compound  space group  case  theory  remark  result
Ba2CaUO6  #21  -  ML-r²SCAN  without LO-TO splitting  top optical phonon 748 cm⁻¹
tetragonal NbO2(100)/orthorhombic Ag3PSe4(010) interface  -  -  ML-r2SCAN+rVV10  this method failed a lab check  work of separation 0.58 J/m²
CuInRhO4  #91  -  ML-r²SCAN  without LO-TO splitting  top optical phonon 619 cm⁻¹
FrK2PtO2  Pnnm  -  ML-r²SCAN  -  hole mass 11.7 m_e
Cu2TaAl  #8  -  ML-r²SCAN  -  estimated band gap 0.00 eV
amorphous LaZrHfTaOxNy (La:Zr:Hf:Ta = 39:33:18:10, O:N = 66:34)  -  -  ML-r²SCAN  a learned potential made the glass  static dielectric constant 25.4
SrIn3Se4  I422  (321) surface  ML-r2SCAN+rVV10  -  ionization potential 4.81 eV
junction between Ge0.875Si0.125 and Ge, pseudomorphic on GaP(001)  -  -  ML-HSE06+SOC  this method failed a lab check  hole barrier from the first layer into the second -0.14 eV
hexagonal C(0001)/cubic CdSe(110) stack  -  -  ML-r2SCAN+rVV10 with HSE06 band edges  this method failed a lab check  electron barrier -0.03 eV
amorphous Zr38Hf31Nb22Y9 oxide  -  -  ML-r2SCAN with HSE06's shift  a learned potential made the glass; this method failed a lab check  estimated Tauc gap 4.46 eV
Ba2Sc2O5  #46  Hf-for-Sc substitution  an ML model of the study of a defect (r2SCAN, against HSE06's band edges)  further charges may be stable  defect's formation energy in mid-gap, under the growth that favours it -1.32 eV
LuCrFeSi2(201) surface  #129  -  ML-r²SCAN  -  work function 4.00 eV
Ir(111) on LiCl(110) (rock salt structure)  -  -  ML-r2SCAN+rVV10 with HSE06 band edges  -  electron barrier 4.38 eV
amorphous Ta77Ti19Sc4 oxide  -  -  ML-r2SCAN with HSE06's shift  a learned potential made the glass; this method failed a lab check  estimated Tauc gap 4.44 eV
C24H20BRb  I4mm  (110) surface  ML-r2SCAN+rVV10  -  ionization potential 5.04 eV
barium tartrate(001) surface  #14  from the bulk band edges  ML-HSE06  -  ionization potential 7.19 eV
TiFe2Co2Ni  #129  -  ML-r²SCAN  -  plasma frequency 3.74 eV
Rb3GeTaSi3O12  Cc  -  ML-r²SCAN  -  mean lattice thermal conductivity with one isotope of each element at 300 K by the Boltzmann equation in r2SCAN 1.16 W/(m K)
C16H26N2O7  #1  neutral O monovacancy, O-rich chemical potentials  ML-r²SCAN  -  defect formation energy 2.55 eV
MgGa2O4  P42/mbc  Mg on Ga's site  ML-HSE06  further charges may be stable  transition level above valence band (0/-1) 0.74 eV
YCu5–BAs(110) interface  -  -  ML-r²SCAN  -  interface energy 0.51 J/m²
Ac2AsH2I(0001) surface  #164  -  ML-r2SCAN+rVV10  -  surface energy 0.45 J/m²
PbBi4Te7  P-3m1  -  ML-r2SCAN+rVV10  -  hole mass 0.33 m_e
amorphous Si0.8B0.12Lu0.08O1.9  -  -  ML-r2SCAN with HSE06's shift  a learned potential made the glass; this method failed a lab check  estimated Tauc gap 7.11 eV
CaAg2Sn2Pd2(100) surface  #10  -  ML-r²SCAN  -  work function 3.61 eV
solid solution of barium in aluminum at a temperature of 500 K  -  -  ML-r²SCAN  -  free energy of segregation to grain boundaries -2.25 eV
Cu  Fm-3m  dilute Zn solute  ML-r²SCAN  -  heat of solution from its element -0.26 eV
PbLa2Se4  #122  -  ML-HSE06  -  estimated band gap 2.41 eV
a-Al2O3 with a Zr3Pd metal gate, interfacial oxygen 7 nm⁻²  -  -  ML-r²SCAN  a learned potential made the glass  unrelaxed work of separation 2.93 J/m²
a-ZrO2 with a Pb3Co metal gate  -  -  ML-r²SCAN  a learned potential made the glass  unrelaxed work of separation 0.23 J/m²
RhGa–InGaP2(110) interface  -  -  ML-r²SCAN  -  interface energy 0.83 J/m²
β-In0.5Ga1.5O3/β-Al1.25In0.25Ga0.5O3 on β-Al0.75In0.5Ga0.75O3(010)  -  -  an ML model of a dielectric-dependent hybrid+SOC  this method failed a lab check  hole barrier from the first layer into the second 0.15 eV